Formula & Symmetry & Method & F adsorption energy (r2SCAN) [eV] \\
\hline
(110) tetragonal Ga$_2$NiPt$_9$ surface & P4/mmm, tetragonal & ML-DFT (r2SCAN) & -0.14 \\